Estimates for ideal, clean interfaces

{"compound": "I4/mcm Fe2B(211) on P42/mnm RuO2(110)", "method": "estimated r2SCAN+rVV10", "interfacial work of separation [J/m^2]": 2.54}
{"compound": "tetragonal silver indium sulfide (101) grown on hexagonal InGaO₃(0001)", "method": "estimated r2SCAN+rVV10", "interfacial work of separation [J/m^2]": 0.88}
{"compound": "cubic V₃Sb(110) grown on cubic rubidium sulfide (111)", "method": "estimated r2SCAN+rVV10", "remark": "this method failed a lab check: work of separation", "interfacial work of separation [J/m^2]": 0.92}
{"compound": "cubic vanadium nitride (100) grown on tantalum nitride (112̄0) (P6̄2m)", "method": "estimated r2SCAN+rVV10", "interfacial work of separation [J/m^2]": 2.85}